Estimated by a model fitted to DFT

When a pair made of silver at the gallium position and silver at the gallium position in monoclinic Ga2O3 is calculated with surrogate HSE06, the E_bind (Ag_Ga^{0} + Ag_Ga^{0} ⇌ (Ag_Ga–Ag_Ga)^{0}, energy released on pairing) is 0.73 eV. We ran ML-predicted HSE06 on a pair made of arsenic at the silicon position and magnesium at the silicon position in 3C-CSi and found that its E_bind (As_Si^{1+} + Mg_Si^{0} ⇌ (As_Si–Mg_Si)^{1+}, energy released on pairing) is 0.16 eV. When a pair made of iron at the titanium position and zirconium at the titanium position in tetragonal O3SrTi is calculated with ML-estimated HSE06, the E_bind (Fe_Ti^{1+} + Zr_Ti^{0} + h⁺ ⇌ (Fe_Ti–Zr_Ti)^{2+}, energy released on pairing) is 0.09 eV. When a pair made of carbon at the aluminum position and chlorine at the nitrogen position in w-AlN is calculated with ML-HSE06, the E_bind (C_Al^{1+} + Cl_N^{2+} ⇌ (C_Al–Cl_N)^{3+}, energy released on pairing) is 0.18 eV. We ran estimated HSE06 on a pair made of carbon at the sulfur position and chlorine in an interstitial position in molybdenite (MoS2) [P6_3/mmc] and found that its E_bind (C_S^{1-} + Cl_i^{0} ⇌ (C_S–Cl_i)^{1-}, energy released on pairing) is 1.97 eV. When a pair made of silicon at the oxygen position and chlorine in an interstitial position in monoclinic O2Zr is calculated with ML-HSE06, the E_bind (neutral pair from neutral constituents, energy released on pairing) is 1.3 eV. We ran estimated HSE06 on N on O's site next to interstitial Li in rutile GeO2 [P42/mnm] and found that its E_bind (E_F at midgap, energy released on pairing) is 0.34 eV. We ran estimated HSE06 on a pair made of germanium at the zirconium position and beryllium in an interstitial position in O4SiZr [I4_1/amd] and found that its E_bind (Ge_Zr^{2-} + Be_i^{2+} ⇌ (Ge_Zr–Be_i)^{0}, energy released on pairing) is 3.16 eV. We ran surrogate HSE06 on a pair made of beryllium at the tin position and silicon at the oxygen position in tetragonal rutile O2Sn and found that its E_bind (Be_Sn^{0} + Si_O^{4+} ⇌ (Be_Sn–Si_O)^{4+}, energy released on pairing) is 6.13 eV. When a pair made of phosphorus at the hafnium position and interstitial oxygen in HfO2 [Pca2_1] is calculated with surrogate HSE06, the E_bind (neutral pair from neutral constituents, energy released on pairing) is 2.55 eV. We ran ML-HSE06 on a pair made of a substitutional beryllium atom and a substitutional antimony atom in α-Ge and found that its E_bind (Be_Ge^{2-} + Sb_Ge^{1+} ⇌ (Be_Ge–Sb_Ge)^{1-}, energy released on pairing) is 0.76 eV. We ran ML-predicted HSE06 on a pair made of carbon at the oxygen position and nitrogen at the oxygen position in ceria (CeO2) [Fm-3m] and found that its E_bind (E_F at midgap, energy released on pairing) is 2.55 eV. We ran ML-estimated HSE06 on a pair made of hafnium at the gallium position and titanium at the gallium position in GaInO4Zn [P2/m] (alloy with ordered site occupancy) and found that its E_bind (Hf_Ga^{1+} + Ti_Ga^{1+} ⇌ (Hf_Ga–Ti_Ga)^{2+}, energy released on pairing) is -0.14 eV. When a pair made of silver at the indium position and selenium at the phosphorus position in zinc blende InP [F-43m] is calculated with surrogate HSE06, the E_bind (Ag_In^{1-} + Se_P^{1+} ⇌ (Ag_In–Se_P)^{0}, energy released on pairing) is 0.61 eV. When a pair made of aluminum at the zinc position and boron at the zinc position in B4 OZn is calculated with surrogate HSE06, the E_bind (neutral pair from neutral constituents, energy released on pairing) is -0.49 eV. We ran ML-HSE06 on a pair made of lithium at the aluminum position and nitrogen at the oxygen position in α-Al2O3 [R-3c] and found that its E_bind (Li_Al^{0} + N_O^{3+} ⇌ (Li_Al–N_O)^{3+}, energy released on pairing) is 3.85 eV.